Estimated by a model fitted to DFT

surrogate HSE06 gives a complex of the In vacancy and Ti at a site normally held by Ga at nearest-neighbour separation in CuAu-I ordered InGaAs2 (P-4m2) (an ordered alloy) (remark: shallow levels aren't counted) a depth of the -1/-2 level below the CBM of 0.08 eV.
surrogate HSE06 gives the C_O-Co_i complex in monoclinic ZrO2 (P21/c) (remark: shallow levels aren't counted) a ε(+2/+1) measured down from the conduction band edge of 2.63 eV.
estimated HSE06 gives Cl on O's site next to I on O's site in tetragonal SrTiO3 (I4/mcm) (remark: shallow levels aren't counted) a ε(+4/+2) measured down from the conduction band edge of 2.7 eV.
ML-estimated HSE06 gives Cu on Ti's site next to Sc on Ti's site in rutile (TiO2) (remark: shallow levels aren't counted) a distance of the +1/0 level below the conduction band of 3.04 eV.
ML-HSE06 predicts that a F_i interstitial beside substitutional B on the Hf sublattice in monoclinic HfO2 (remark: shallow levels aren't counted) has a -1/-2 thermodynamic level below the CBM of 3.85 eV.
ML-HSE06 predicts that C on Ga's site next to Hf on Ga's site in wurtzite GaN (remark: shallow levels aren't counted) has a transition level below conduction band (+2/+1) of 0.52 eV.
ML-predicted HSE06 predicts that the Ca-on-Al substitution paired with the Mn_Al substitutional defect at nearest-neighbour distance in wurtzite AlN (P63mc) (remark: shallow levels aren't counted) has a charge transition level (0/-1) below the conduction band minimum of 3.74 eV.